Estimated by a model fitted to DFT

With ML-predicted r²SCAN+rVV10, we obtain for Ba2ZrO4(001) covered by Rb2P3(111) a W_sep of 0.38 J/m². Calculations on P63/mmc ZrNi3(10-10) on Pm-3m AuZn(110) with ML-predicted r²SCAN+rVV10 yield a W_sep of 3.36 J/m².